# ML estimates (not simulated directly)

| formula | symmetry | case | method | median heat-carrier lifetime [ps] |
|---|---|---|---|---|
| Rb2Ga2As2O7 | P-3m1 | at 300 K | ML-r2SCAN | 4.07 |
| rhombohedral Co3GdEu2F18 | R-3 | 300 K | ML-r2SCAN | 2.95 |
| triclinic Dy4K5Si4O16F | P-1 | 300 K | ML-r2SCAN | 8.8 |
| ZnInAsS | R3m | at 300 K | ML-r2SCAN+rVV10 | 56 |
| rhombohedral Cr3Mg2YS8 | R-3m | 300 K | ML-r2SCAN+rVV10 | 33.3 |
| BaInNi3GeSe7 | P-31m | at 300 K | ML-r2SCAN+rVV10 | 7.1 |
| monoclinic SmRaLiO3 | P21/c | 300 K | ML-r2SCAN | 8.9 |
| monoclinic Gd2Te4O11 | C2/c | 300 K | ML-r2SCAN | 11.0 |
| orthorhombic SbMnO3H | Cmc21 | 300 K | ML-r2SCAN+U | 12.1 |
| tetragonal ordered AgIn0.5Al0.5Te2 | I-42m | 300 K | ML-r2SCAN+rVV10 | 17.8 |
| hexagonal Sc2S3 (discandium trisulfide) | P61 | 300 K | ML-r2SCAN+rVV10 | 10.9 |
| Li2Hf2Ti2V3O13 | R-3m | at 300 K | ML-r2SCAN+U | 15.4 |
| tetragonal La2VO8P | I-4m2 | 300 K | ML-r2SCAN | 9.0 |
| ZnNiSiO4 | P4122 | at 300 K | ML-r2SCAN+U | 33.6 |
| trigonal V2SrCl6 | P-31m | 300 K | ML-r2SCAN+U | 8.1 |
| orthorhombic CeSeI | Pbca | 300 K | ML-r2SCAN+rVV10 | 6.7 |